Estimates from a network trained on simulations for possibly hypothetical materials:

- BaSiPbH (space group P3m1): ML-DFT-HSE06 estimated band gap including spin-orbit coupling 0.2 eV
- CsMn2Sb3 (space group Cmcm): ML-r²SCAN+rVV10 elastic constant C66 14 GPa